Machine-learning estimates, not calculations

Q: What does surrogate r2SCAN+rVV10 give for cubic NiAl(110) on orthorhombic ZrTe5(010)?
A: The W_sep is 0.7 J/m2.